Machine-learning estimates, not calculations

Crystal & Space group & Case & Theory & Remark & Result \\
\hline
baddeleyite-type HfO2 & - & W on Hf's site next to interstitial K & estimated HSE06 & - & defect-pair binding energy for W_Hf(0) + K_i(+1) → W_Hf–K_i(+1) 0.17 eV \\
4H-SiC & P63mc & 1NN complex of Cl on the C sublattice with the Y-on-C substitution & estimated HSE06 & shallow levels aren't counted & thermodynamic 0/-1 level above the valence band 2.86 eV \\